Machine-learning estimates (not first-principles results).

Formula	Symmetry	Theory	Rigidity modulus [GPa]
Ti2PdO	R-3m	ML-r2SCAN meta-GGA	66
tetragonal PbHf₂₄Si₇O₆₄	P4̄2m, No. 111	ML-r2SCAN+rVV10	75